Machine-learning estimates, not calculations

Formula; Space group; Case; Functional; Result
ZnS; -; interstitial Ga [+3], zinc-blende; surrogate HSE06; activation energy for migration 1.45 eV
wurtzite AlN; P63mc; As_N substitution paired with substitutional Hf on the Al sublattice; ML-HSE06; neutral binding energy 0.42 eV